Surrogate-model predictions

formula	method	remark	ideal work of separation [J/m^2]
Ir(001) deposited on Ta-terminated TaN(10−11) (tungsten carbide type)	estimated r²SCAN+rVV10	this method has passed no lab check, and failed one on pairs that react	5.92
P4/mmm TiAl(110) on P6/mmm ZrB2(10-11)	estimated r²SCAN+rVV10	-	3.18
Pm-3m TbZn(100) deposited on P6_3/mmc V2AlC(0001)	estimated r²SCAN+rVV10	-	3.9
Cmc21 Cs2Se3(010) on Fm-3m KI(100)	estimated r²SCAN+rVV10	-	0.19
Fm-3m K2S(110) deposited on Pnma Ca3SiO(001)	estimated r²SCAN+rVV10	-	0.66
P6_3/mmc NiSb(10-10) deposited on I4/mcm Co2B(101)	estimated r²SCAN+rVV10	-	2.15
Fm-3m Ag(110) deposited on P6_3/mmc Ru2B3(10-12)	estimated r²SCAN+rVV10	-	2.53
Pm-3m SmRh(111) deposited on Pm-3m Ti3InN(111)	estimated r²SCAN+rVV10	-	3.43
Pm-3m MgPd(111) on Fd-3m YRh2(111)	estimated r²SCAN+rVV10	-	2.73
Fm-3m Cu(110) on P4/mmm PdHg(101)	estimated r²SCAN+rVV10	-	2.55
C2/c Nb2O5(100) deposited on Pnna BiNbO4(010)	estimated r²SCAN+rVV10	-	0.87
Cmcm SrSn(111) deposited on Fd-3m LaRh2(110)	estimated r²SCAN+rVV10	-	2.09